Estimated by a model fitted to DFT

1. P6₃/mmc Os(101̄0) on I4₁/amd TaBO₄(110): estimated r2SCAN+rVV10 (remark: this method failed a lab check: work of separation) work of separation (WoS) 1.9 J m-2
2. P6₃/mmc Pt₂Si₃(0001) on Pnma PdSi(011): estimated r2SCAN+rVV10 work of separation (WoS) 2.4 J m-2
3. Fm3̄m Ag(100) on I4/mmm MoSi₂(101): estimated r2SCAN+rVV10 work of separation (WoS) 2.4 J m-2
4. interface between NiAl(110) and Ta₂B(101): estimated r2SCAN+rVV10 (remark: this method has passed no lab check, and failed one on pairs that react) interfacial cleavage energy 3.9 J m-2
5. F4̄3m ZnSe(110) on Cmce KO(110): estimated r2SCAN+rVV10 work of separation (WoS) 0.4 J m-2
6. P4₂/mnm RuO₂(110) on Pm3̄m PaIr₃(110): estimated r2SCAN+rVV10 work of separation (WoS) 3.2 J m-2
7. interface between RuAl(110) and Li₂O(110): estimated r2SCAN+rVV10 (remark: this method failed a lab check: a work of adhesion's change between two substrates) interfacial cleavage energy 1.4 J m-2
8. I4/mcm Ir₃Si(001) on Immm LiC(011): estimated r2SCAN+rVV10 (remark: this method failed a lab check: work of separation) work of separation (WoS) 2.6 J m-2
9. P6/mmm La₁₀Si₈O₃(101̄0) on I4/mcm Ir₃Si(101): estimated r2SCAN+rVV10 work of separation (WoS) 3.6 J m-2
10. P3₂21 CaIr₂P₂(101̄0) on Pm3̄m Ca₃BiN(100): estimated r2SCAN+rVV10 work of separation (WoS) 1.6 J m-2
11. Pa3̄ CuS₂(110) on R3̄m RbLuO₂(0001): estimated r2SCAN+rVV10 (remark: this method failed a lab check: work of separation) work of separation (WoS) 0.7 J m-2
12. R-3m Al4C3(0001) on Ibam SiSe2(100): estimated r2SCAN+rVV10 work of separation (WoS) 0.3 J m-2